Calculated results with some random noise added

* HfO2 (space group Pca21), C on O's site next to Ti on Hf's site: approximate HSE pair binding energy (energy cost of separating the pair) for neutral defects 0.71 eV
* alpha-Al₂O₃, germanium-vacancy pair (Ge(Al)–Va(Al)): approximate HSE (remark: Ge_Al–v_Al can rearrange into a lower defect; v_Al can rearrange into a lower defect) pair binding energy (energy cost of separating the pair) for neutral defects 6.08 eV